Output of a DFT surrogate for materials that may not exist.

(010)-oriented Mg9Sb2As4 surface (P-1, No. 2) by ML-r2SCAN meta-GGA → E_vac − E_VBM 4.43 eV
(110)-oriented Cs5TiF9 surface (Pmc21, No. 26) by ML-r2SCAN meta-GGA → E_vac − E_VBM 5.42 eV
(10-12)-oriented RbNaZrBr6 surface (P-31c, No. 163) by ML-r2SCAN+rVV10 → E_vac − E_VBM 6.94 eV
(10-11)-oriented CsNi3RhO8 surface (R-3m, No. 166) by ML-r2SCAN+U → E_vac − E_VBM 4.45 eV
(120)-oriented Er2Cu2O5 surface (Pna21, No. 33) by ML-r2SCAN+U+rVV10 (remark: 4f levels left out) → E_vac − E_VBM 4.84 eV
(013)-oriented BaZnHfSe4 surface (Pnma, No. 62) by ML-r2SCAN meta-GGA → E_vac − E_VBM 5.40 eV
(110)-oriented Mn2TeCl2 surface (I-4m2, No. 119) by ML-r2SCAN+rVV10 → E_vac − E_VBM 5.89 eV
(10-14)-oriented CaHf2Si2O6(BO3)2 surface (R-3, No. 148) by ML-r2SCAN meta-GGA → E_vac − E_VBM 6.97 eV
(100)-oriented Be5CN2 surface (I-4m2, No. 119) by ML-r2SCAN meta-GGA → E_vac − E_VBM 4.23 eV
Lu2Si2O7 (P41212), (100) surface by ML-r2SCAN meta-GGA → E_vac − E_VBM 7.21 eV
(110)-oriented RbSbS3 surface (Pca21, No. 29) by ML-r2SCAN+rVV10 → E_vac − E_VBM 4.90 eV
(100)-oriented Mn2Ba2(SO4)3 surface (P213, No. 198) by ML-r2SCAN meta-GGA → E_vac − E_VBM 5.11 eV
(110)-oriented Lu5CdSc5SiO18 surface (Pc, No. 7) by ML-r2SCAN meta-GGA → E_vac − E_VBM 5.69 eV
(100)-oriented ZnZr5O11 surface (P21/c, No. 14) by ML-r2SCAN meta-GGA → E_vac − E_VBM 6.89 eV
(102)-oriented BeAl2GeAs4 surface (I-42m, No. 121) by ML-r2SCAN meta-GGA → E_vac − E_VBM 5.37 eV
(100)-oriented SrMn(SeO4)2 surface (Pmmn, No. 59) by ML-r2SCAN meta-GGA → E_vac − E_VBM 6.20 eV
(100)-oriented LaPuN2I surface (P21/m, No. 11) by ML-r2SCAN meta-GGA → E_vac − E_VBM 4.97 eV
KGeH3 (potassium germyl) (R3m, No. 160), (11-20)-oriented surface by ML-r2SCAN+rVV10 → E_vac − E_VBM 4.42 eV
AlN (aluminum nitride) (P63mc, No. 186), (10-10)-oriented surface by ML-r2SCAN+rVV10 → E_vac − E_VBM 5.69 eV
(130)-oriented BaCaMgP2 surface (Cmc21, No. 36) by ML-r2SCAN+rVV10 → E_vac − E_VBM 3.30 eV
(110)-oriented YTeCl surface (Pmmn, No. 59) by ML-r2SCAN+rVV10 → E_vac − E_VBM 5.79 eV
GeC (germanium carbide) (P63mc, No. 186), (11-20)-oriented surface by ML-r2SCAN meta-GGA → E_vac − E_VBM 5.53 eV
ZnBe4Te5 (P21), (101) surface by ML-r2SCAN+rVV10 → E_vac − E_VBM 5.60 eV
(100)-oriented Zn4CoS5 surface (I-4, No. 82) by ML-r2SCAN+rVV10 → E_vac − E_VBM 6.02 eV
(010)-oriented BaPd2Se3 surface (P212121, No. 19) by ML-r2SCAN+rVV10 → E_vac − E_VBM 4.90 eV
(010)-oriented AgCdGaOS2 surface (Cc, No. 9) by ML-r2SCAN+rVV10 → E_vac − E_VBM 6.12 eV
(10-14)-oriented La3CeO6 surface (R-3, No. 148) by ML-r2SCAN+U → E_vac − E_VBM 2.20 eV
CsZnBr3 (C2/c), (110) surface by ML-r2SCAN+rVV10 → E_vac − E_VBM 6.47 eV
LiSrP (P4/nmm), (110) surface by ML-r2SCAN meta-GGA → E_vac − E_VBM 3.15 eV
(100)-oriented Nb2S2O11 surface (P-1, No. 2) by ML-r2SCAN+U+rVV10 → E_vac − E_VBM 9.17 eV
Rb15Ac10Bi5S18O12 (P21/m), (001) surface by ML-r2SCAN+rVV10 → E_vac − E_VBM 3.03 eV
(100)-oriented K3Ce2NpN6 surface (C2/m, No. 12) by ML-r2SCAN meta-GGA → E_vac − E_VBM 1.83 eV